melt-quenched amorphous cobalt-silicon-boron (63 at.% Co, 8 at.% Si and 29 at.% B) was studied in ML-r2SCAN (remark: a learned potential made the glass), where its formation energy equals -0.07 eV/atom.
Within ML-r2SCAN+U, Ca2NiInO6 in Pc, no. 7 is found to have an electron effective mass of 4.3 electron masses.
Ba4ThMn4O14 in Fdd2, no. 43 was studied in ML-r2SCAN+U, where its formation energy equals -2.73 eV per atom.
RaPt2 in P6/mmm, no. 191 was studied in ML-r2SCAN+rVV10, where its shear modulus equals 34.3 GPa.
body-centered cubic K (100) with a cubic Ca (111) overlayer was studied in ML-r2SCAN+rVV10 (remark: this method failed a lab check), where its work of separation equals 0.42 J/m².
the Y10Ga3Bi3(10-11) surface in P-62m, no. 189 was studied in ML-r2SCAN, where its work function equals 3.17 eV.
the ZnIrIn4(101) surface in Pmma, no. 51 was studied in ML-r2SCAN, where its work function equals 4.14 eV.
Al0.625Ga0.375N/In0.125Al0.625Ga0.25Sb on In0.125Ga0.875N(10−10) was studied in ML-HSE06+SOC (remark: this method failed a lab check), where its electron barrier from the first layer into the second equals -0.39 eV.
Ru2C in Pbcn, no. 60 was studied in ML-r2SCAN, where its phonon-limited resistivity at 300 K equals 35.8 μΩ cm.
Pd6GaGe2 in C2/m, no. 12 was studied in ML-r2SCAN, where its plasma frequency equals 5.12 eV.
MgPuO4 in R-3m, no. 166 was studied in ML-r2SCAN, where its formation energy equals -2.77 eV per atom.
Within ML-r2SCAN+rVV10, the SrCaTe2(10-14) surface in R-3m, no. 166 is found to have an ionization energy of 4.77 eV.
Within ML-HSE06, the Ba6P2S3(100) surface in C2/m, no. 12 (from the bulk band edges) is found to have an ionization energy of 3.39 eV.
HfZrScSi2 in Fm-3m, no. 225 was studied in ML-r2SCAN, quasi-harmonic to first order, where its mean linear thermal expansion at 300 K by r2SCAN equals 7.8 10⁻⁶/K.
Within an ML model of the study of a defect (r2SCAN, against HSE06's band edges), a Si substitutional on Al (Si(Al)) in Be2AlO2N in Cmc21, no. 36 (remark: further charges may be stable) is found to have a defect's formation energy in mid-gap, under the growth that favours it of 0.32 eV.
C10H12N2O6S2 in P21/c, no. 14 was studied in ML-r2SCAN+rVV10, where its hole mass equals 7.1 m_e.